# Predictions of a model fitted to DFT for known or invented materials

ML-r2SCAN meta-GGA run on Mg₁₀In₁₂FeCo₁₄ (Amm2) finished: plasma frequency = 2.3 eV
ML-r2SCAN+rVV10 run on Sc₃RuBr₄ (Pnma) finished: plasma frequency = 1.2 eV
ML-r2SCAN meta-GGA run on Ir2Al5 (P63/mmc) finished: plasma frequency = 2.6 eV
ML-r2SCAN meta-GGA run on HfZr₂Ni₂Pd₂As₄ (Pm) finished: plasma frequency = 1.0 eV
ML-r2SCAN meta-GGA run on Hf₂YIr₃ (P4/mmm) finished: plasma frequency = 5.2 eV
ML-r2SCAN meta-GGA run on Mg₃TaH₈Pt₈ (R3̄m) finished: plasma frequency = 4.2 eV
ML-r2SCAN meta-GGA run on SrCa₂PrGa₃Si₃ (P4mm) finished: plasma frequency = 3.1 eV
ML-r2SCAN meta-GGA run on Mg6Rh5Sn (Immm) finished: plasma frequency = 4.1 eV
ML-r2SCAN meta-GGA run on TiMn₃Si₄ (Pm) finished: r2SCAN plasma frequency = 2.0 eV
ML-r2SCAN meta-GGA run on Y₃N₂ (Immm) finished: plasma frequency = 3.3 eV
ML-r2SCAN+U run on SrNi₂Ag₂Te₇ (P4mm) finished: plasma frequency = 3.5 eV
ML-r2SCAN meta-GGA run on Zr₂Si₆AgPt₁₃ (P4/mmm) finished: plasma frequency = 3.3 eV
ML-r2SCAN meta-GGA run on Ti₂Pd₈Sb (P4/mmm) finished: plasma frequency = 2.3 eV
ML-r2SCAN meta-GGA run on TiCo₂Be (R3̄m) finished: plasma frequency = 3.2 eV
ML-r2SCAN meta-GGA run on FeRh5Ga2 (I4/mmm) finished: plasma frequency = 3.4 eV
ML-r2SCAN meta-GGA run on Ti₆VTe₂ (P6̄2m) finished: plasma frequency = 1.8 eV